# Estimates from a network trained on simulations for possibly hypothetical materials

ML-HSE run on intermetallic GaAu2Bi (#160) finished: predicted band gap with spin-orbit coupling = 0.00 eV
ML-r²SCAN run on intermetallic Ba2Sr8Ca (#12) finished: predicted band gap with spin-orbit coupling = 0.02 eV
ML-HSE run on Li6Be8O11 (lithium beryllium oxide) (#2) finished: predicted band gap with spin-orbit coupling = 7.37 eV
ML-r²SCAN+rVV10 run on Rb2NaY3AlTe3As3 (P3221) finished: predicted band gap with spin-orbit coupling = 1.13 eV
ML-r²SCAN run on In7Ag5Pd2Pt43Rh7 (#10) finished: predicted band gap with spin-orbit coupling = 0.00 eV
ML-r²SCAN run on CaTiGa (Imma) finished: predicted band gap with spin-orbit coupling = 0.00 eV
ML-r²SCAN run on Th2Pt2In3Ca (Cm) finished: predicted band gap with spin-orbit coupling = 0.00 eV
ML-r²SCAN run on Sc3GeGa5 (#143) finished: predicted band gap with spin-orbit coupling = 0.00 eV